Rough figures, taken from calculations and perturbed at random

We ran approximate HSE06 on the nearest-neighbour configuration of interstitial H and the O interstitial in 4H-SiC and found that its thermodynamic charge transition level (+1/-1) from the valence band is 2.61 eV.
When the C-on-O substitution in the first coordination shell of substitutional W on the Hf site in monoclinic HfO2 is calculated with approximate HSE06 (remark: the host may rearrange around C_O–W_Hf(+7); C_O–W_Hf(+7) may not be converged; C_O–W_Hf(+5) has rearranged away from the named sites; C_O–W_Hf can rearrange into a lower defect), the transition level above valence band (+7/+5) is 1.52 eV.
When a complex of F in place of one O atom and S on the O site in β-Ga2O3 is calculated with approximate HSE06 (remark: the host may rearrange around F_O–S_O(+5); F_O–S_O(+5) may not be converged), the ε(+5/+3) − E_V is 1.34 eV.